All results below come from a machine-learned surrogate that estimates what the named method would give; none is a calculation or measurement. Some random noise has been added.

When tetragonal zirconia-type ZrO2(101) coated with Os(0001), with 2.2e14 H atoms per square centimetre at the boundary (remark: this method failed a lab check: a work of adhesion's change between two substrates) is treated with ML-estimated r2SCAN+rVV10, the relaxed work of separation (cost per unit area of detaching the film, with the impurity on the more favourable face) is about 1.4 J/m².
With the ML-estimated r2SCAN functional, the work of separation for Au(111)/BeO(11-20) (wurtzite structure) with S impurities at 3.9e14 cm⁻² between film and substrate (remark: not checked against measurements) works out to 0.14 J/m2.
For the Pt(111)/IrO2(110) (rutile structure) junction incorporating 7.5 atoms of S per square nanometre (remark: not checked against measurements), ML-estimated r2SCAN gives the relaxed separation work as 0.7 J/m2.
The ML-estimated r2SCAN value of the relaxed work of separation (impurity left on the energetically preferred surface) for a layer of Rh(001) on a substrate of spinel-type ZnAl2O4(001) with 3.1e14 atoms/cm² of P sandwiched between them (remark: not checked against measurements) is about 0.95 J/m2.
The film-substrate work of separation (including relaxation, with the impurity remaining on the surface where it is more stable) for NaF(001) (rock salt structure) coated with W(110), with Si impurities at 7.2e14 cm⁻² at the boundary (remark: not checked against measurements), according to ML-estimated r2SCAN, is 0.1 J/m2.
Question: For the Sn(100)/ZnAl2O4(001) (spinel structure) stack with N at an areal density of 3.1 nm^-2 between the layers (remark: this method failed a lab check: a work of adhesion's change between two substrates), what is the relaxed separation work (lower of the values for leaving the impurity on the film or on the substrate) in ML-estimated r2SCAN+rVV10? Answer: about 0.91 J/m².
System: the Sb(0001)/delafossite-type PdCoO2(01-12) boundary decorated with 0.38 ML of H (remark: this method has passed no lab check, and failed one on pairs that react); functional: ML-estimated r2SCAN+rVV10; interfacial work of separation: about 1.0 J/m².
Question: For N-ended ε-Fe2N-type Ta2N(-12-11) coated with Nb(110), with 12.7 P atoms per square nanometre at the boundary (remark: not checked against measurements), what is the interfacial work of separation in ML-estimated r2SCAN? Answer: 1.84 J/m².
The separation energy per unit area (after relaxation, impurity kept on the side that minimizes the energy) that ML-estimated r2SCAN+rVV10 assigns to the interface between In(101) and SrMoO3(110) (cubic perovskite structure) containing H at 1/4 monolayer coverage (remark: this method has passed no lab check, and failed one on pairs that react) is 0.5 J/m2.
